Estimated by a model fitted to DFT

Within ML-estimated r²SCAN+rVV10, P63/mmc TaS2(0001) on P-6m2 WC(10-11) is found to have a work of separation (WoS) of 2.08 J/m^2.